Compound; Space group; Theory; Reflectance at 450 nm [%]
AcCeZn2Sb2O2; P4mm; ML-r²SCAN; 42
NbMo2Cr; F-43m; ML-r²SCAN; 60
Y2Pd3RhSn4; P-4m2; ML-r²SCAN; 40
Pu2N2Te; I4/mmm; ML-r²SCAN; 31
Y2NiAs2; P63/mmc; ML-r²SCAN; 35
La2ZnSn2 intermetallic; C2/m; ML-r²SCAN; 49
V2RhAl9 intermetallic; Pmmn; ML-r²SCAN; 51
Ca3Ge2Co2; P21/m; ML-r²SCAN; 43
CaY2Ga6 intermetallic; P6/mmm; ML-r²SCAN; 42
La2Ag3AuAl4 intermetallic; P-4m2; ML-r²SCAN; 49
RhGa2Ag intermetallic; Cmcm; ML-r²SCAN; 52
BaSrGa2Ag intermetallic; C2/m; ML-r²SCAN; 46
magnesium gold germanide MgAu4Ge; C2/m; ML-r²SCAN; 65
Zr2Cu2Ga intermetallic; P4/mbm; ML-r²SCAN; 52
GeNi4Sn6; I-42m; ML-r²SCAN; 57
SrZn2AuSn intermetallic; I4mm; ML-r²SCAN; 59